Surrogate-model predictions

- zinc-blende GaAs (F-43m), nearest-neighbour configuration of Ba on the Ga sublattice and the Si_As substitutional defect: ML-predicted HSE06 (remark: shallow levels aren't counted) charge transition level (0/-1) below the conduction band minimum 0.71 eV
- Si2N2O (Cmc21), Fe on Si's site next to interstitial vanadium (V, which isn't a vacancy): surrogate DFT-HSE06 (remark: shallow levels aren't counted) (1-/0) level's depth below the conduction band minimum 2.59 eV
- α-Al2O3, first-neighbour pair formed by the F interstitial and Cl on the O sublattice: ML-HSE06 (remark: shallow levels aren't counted) transition level below conduction band (+1/0) 6.71 eV
- alpha-quartz SiO2, F interstitial paired with one S atom in place of a host O atom at nearest-neighbour distance: surrogate HSE06 (remark: shallow levels aren't counted) +1/0 transition level relative to the CBM (downward) 4.98 eV
- beta-SiC, nearest-neighbour pair of one Cl atom in an interstitial position and an extra H atom between lattice sites: surrogate HSE06 (remark: shallow levels aren't counted) +2/0 thermodynamic level below the CBM 1.16 eV
- InGaZnO4 (P2/m), Hf substituting for In beside Ba replacing a Ga atom, an ordered alloy: ML-HSE06 (remark: shallow levels aren't counted) E_C − ε(+1/0) 2.08 eV
- monoclinic HfO2 (P21/c), 1NN complex of Fe on the Hf sublattice with In at a site normally held by Hf: estimated HSE06 (remark: shallow levels aren't counted) transition level below conduction band (0/-1) 4.71 eV
- C (Fd-3m), boron replacing a carbon atom paired with potassium on the carbon site: ML-HSE06 (remark: shallow levels aren't counted) ε(-2/-3) measured down from the conduction band edge 0.91 eV
- sphalerite-type CdTe, substitutional Ti on the Cd sublattice beside As substituting for Te: ML-HSE06 (remark: shallow levels aren't counted) 0/-1 transition level relative to the CBM (downward) 0.32 eV